Neural-network predictions for known or invented materials (not simulated directly):

When P42/m La2Pd2O5(110) covered by P21/c XeF4(10-2) is calculated with ML-r²SCAN+rVV10, the interface dipole barrier is 3.47 eV. We ran ML-r²SCAN+rVV10 on Fm-3m NaBr(100) on Aea2 Si2CN4(100) and found that its interface dipole barrier is -1.20 eV. When P21/c SrBiO3(010) covered by R-3m Sb2Te2Se(0001) is calculated with ML-r²SCAN+rVV10, the interface dipole barrier is 0.13 eV. We ran ML-r²SCAN+rVV10 on Pnma GdAlO3(100) covered by I-42d CuGaS2(101), fit 2 and found that its interface dipole barrier is 1.23 eV. We ran ML-r²SCAN+rVV10 on I-42d ZnSiAs2(110) covered by Pm-3m LaAlO3(110) and found that its interface dipole barrier is -1.74 eV. We ran ML-r²SCAN+rVV10 on Fm-3m PbS(110) covered by Pnma K2SO4(010) and found that its interface dipole barrier is -0.45 eV. We ran ML-r²SCAN+rVV10 on P21/c LaTaO4(001) covered by Fm-3m MgS(100) and found that its interface dipole barrier is 0.66 eV. When R-3m ScAlCO(01-12) covered by C2/c Ta6S(10-1), fit 2 is calculated with ML-r²SCAN+rVV10, the interface dipole barrier is 0.98 eV. We ran ML-r²SCAN+rVV10 on Pmc21 AlInN2(110) [wurtzite (10-10)] covered by P63/mmc AgCoO2(0001) and found that its interface dipole barrier is -0.24 eV. We ran ML-r²SCAN+rVV10 on Fm-3m RaF2(111) on Fd-3m La2Zr2O7(110) and found that its interface dipole barrier is -0.25 eV. We ran ML-r²SCAN+rVV10 on P42/mnm MgF2(100) covered by P42/mnm IrO2(110) and found that its interface dipole barrier is -0.08 eV. When Fm-3m PbS(100) on Fm-3m K2Te(110), fit 2 is calculated with ML-r²SCAN+rVV10, the interface dipole barrier is 0.76 eV. When F-43m GaAs(100) covered by R-3m Ba3V2O8(0001) is calculated with ML-r²SCAN+rVV10, the interface dipole barrier is -3.19 eV. We ran ML-r²SCAN+rVV10 on P42/mnm MgF2(100) on I4/mmm Ba4Sb2O(001) and found that its interface dipole barrier is 1.04 eV. We ran ML-r²SCAN+rVV10 on Pm-3m HoHg(110) on P63/mmc LiNbO2(0001) and found that its interface dipole barrier is 2.53 eV. When F-43m GaP(110) covered by Pm-3m ZrRh3(110) is calculated with ML-r²SCAN+rVV10, the interface dipole barrier is -0.34 eV.